crystal, space group, theory, static permittivity
Al2NiO4, "P21/c, monoclinic", ML-r²SCAN, 9.4
AlAs4F15In4, "Cmc21, orthorhombic", ML-r²SCAN and r²SCAN+rVV10, 10.2
NaMg(IO3)3, P-1, ML-r²SCAN and HSE06, 8.5
CaCoO2, Pnma, ML-HSE06, 13.9
Ca9In2O17Sc4, "Pmn21, orthorhombic", ML-r²SCAN, 19.8
As2MgMoO8, "P21/m, monoclinic", ML-r²SCAN+U and HSE06, 8.5
Ba3Br8C2O7Si6, "P1, triclinic", ML-PBE0, 7.1
FH6NaO6W, "R3, rhombohedral", ML-r²SCAN and r²SCAN+rVV10, 5.88
Bi2S4Sr, "Pnma, orthorhombic", ML-r²SCAN and r²SCAN+rVV10, 44.4
Ba7Fe2Hf3KNb3O24, "R3m, rhombohedral", ML-PBEsol+U, 85
Se2Zn, "Pna21, orthorhombic", ML-r²SCAN and r²SCAN+rVV10, 10.3
AgNa2P, "Cmcm, orthorhombic", ML-r²SCAN and r²SCAN+rVV10, 14.9